Formula & Symmetry & Theory & Remark & Result \\
\hline
amorphous Si82Sr18 oxynitride with 35% N & - & ML-r²SCAN & a learned potential made the glass & formation energy -2.28 eV/atom \\
Ba$_{2}$Ti$_{3}$Si$_{3}$Ni$_{8}$ & R-3m & ML-GGA-PBEsol & - & resistivity at 300 K 65 μΩ cm \\